Machine-learning estimates, not calculations

formula	symmetry	case	theory	remark	result
CuAu-type InGaAs2	-	complex of C on the As site and Ni substituting for In, an ordered alloy	ML-HSE06	shallow levels aren't counted	depth of the -1/-2 level below the CBM 0.12 eV
monoclinic Ga2O3	-	Si_O substitutional defect in the first coordination shell of a single Li interstitial	ML-HSE06	shallow levels aren't counted	depth of the +5/+3 level below the CBM 2.42 eV
monoclinic ZrO2	P21/c	Hf-on-Zr substitution in the first coordination shell of substitutional Ca on the Zr site	estimated HSE06	shallow levels aren't counted	transition level below conduction band (0/-2) 3.95 eV
4H-SiC	-	nearest-neighbour configuration of the Sn-on-C substitution and the Cu interstitial	surrogate HSE06	shallow levels aren't counted	energy of the +1/-1 transition below the conduction band bottom 0.46 eV
monoclinic HfO2	-	complex of carbon at a hafnium site and a Fe_i interstitial	ML-estimated HSE06	shallow levels aren't counted	transition level below conduction band (-2/-3) 0.76 eV
α-quartz SiO2	P3221	nearest-neighbor pair of P at a Si site and I replacing an O atom	ML-estimated HSE06	shallow levels aren't counted	distance of the 0/-1 level below the conduction band 0.24 eV